{"compound": "HfGa7Ni7Mo", "space_group": "C2/m", "method": "ML-r2SCAN", "magnitude of the spin polarization at the Fermi level [%]": 1.8}
{"compound": "MoScC", "space_group": "P2_1/c, no. 14", "method": "ML-r2SCAN", "optical reflectivity R at 650 nm [%]": 49.8}
{"compound": "Sr2Mg6Ge2PdRh3", "space_group": "R3c, no. 161", "method": "ML-r2SCAN", "plasmonic quality factor −ε1/ε2 at 633 nm": 0.26}
{"compound": "Ru4S3", "space_group": "I4/mmm, no. 139", "method": "ML-r2SCAN", "optical reflectivity R at 633 nm [%]": 53.6}